# Estimates from a network trained on simulations for materials that may not exist

BaSr₈Mo₃O₁₈ in P1; ML-DFT (r2SCAN); mean linear thermal expansion at 300 K: 11.4 ppm/K
CaGeF₆ in Cm; ML-DFT (r2SCAN); hole mass: 13.9 m_e
amorphous Hf42Zr31Ba27 oxide; ML-r2SCAN+rVV10 (remark: a learned potential made the glass); density: 6.82 g/cm³
ErCoSe3 in Pnma; ML-r2SCAN+U and HSE06; static dielectric constant: 21.3
La₂Hf₂O₅S₂ in I4/mmm; ML-DFT (r2SCAN); static dielectric constant: 15.7
BaSr₂Ga₂O₆(1 1 1̄) in C2/c; ML-r2SCAN+rVV10; ionization potential: 4.52 eV
Li₈TaV₇O₂₄ in R3, Li diffusion via vacancies, ion charge: 1, path: the easiest; ML-HSE06 on a learned potential's paths; migration barrier: 0.93 eV
AgGa3S2P2 in P-4m2, Ag migration by the vacancy mechanism, charge: 1, path: the easiest; ML-r2SCAN+rVV10 on a learned potential's paths; migration barrier: 0.54 eV
GdCuS₂ in P3m1, neutral Cu vacancy, Cu-rich; ML-DFT (r2SCAN); formation energy: 0.55 eV
Gd₅TiIn₄ in P4/mmm; ML-DFT (r2SCAN); plasma frequency: 2.53 eV
Th₅Y₆Sc in C2/m; ML-DFT (r2SCAN); formation energy: 0.06 eV per atom
Mg2PtSi in P63/mmc, Mg and Si on each other's sites, charge: 0; ML-DFT (r2SCAN); energy to exchange two nearby atoms: 1.33 eV
F2HfZr in P63/mmc, (20-21) surface; ML-DFT (PBEsol); work function: 3.45 eV
amorphous SiO2/HfO2 with an oxide layer of 50% Sc and 50% Ti; ML-DFT (r2SCAN) (remark: a learned potential made the glass; this method failed a lab check; the HfO2 is largely crystalline); threshold shift: -0.070 V
Au(100)/1L-WSe₂; ML-r2SCAN+rVV10 with HSE06 band edges (remark: this method failed a lab check); electron barrier: 0.93 eV
Dy₂ThSi₄(0 1 1) in Immm; ML-DFT (r2SCAN); work function: 3.35 eV
Pt(100)/1L-PtTe₂; ML-r2SCAN+rVV10; unrelaxed work of separation: 2.09 J/m²
Cs₂RbAlAs₂ in Ibam, Cs vacancy, in the growth that favours it most; ML-r2SCAN+rVV10 with HSE06 band edges (remark: further charges may be stable); formation energy with Fermi level in mid gap: 0.18 eV
CeOBr₂ in P2₁/m, O vacancy; ML-hybrid DFT (HSE06) (remark: further charges may be stable); transition level above valence band (0/-1): 2.00 eV
MgZnMnSiO₆ in Cmce; ML-r2SCAN+U; estimated band gap: 2.00 eV
crystalline Ta₃ZrN₄/amorphous SiO₂ gate stack; ML-DFT (r2SCAN) (remark: a learned potential made the glass); unrelaxed work of separation: 0.56 J/m²
Hf₆Ti₃ZnO₁₉ in F4̄3m; ML-r2SCAN, quasi-harmonic to first order; mean linear thermal expansion at 300 K by r2SCAN: 8.4 10⁻⁶/K
Sn₅TeS₄ in Pnma; ML-DFT (r2SCAN); static dielectric constant: 35.1
Ca₂HgAs₂(1 0 0) in Cmc2₁, from the bulk band edges; ML-r2SCAN+rVV10; ionization potential: 3.92 eV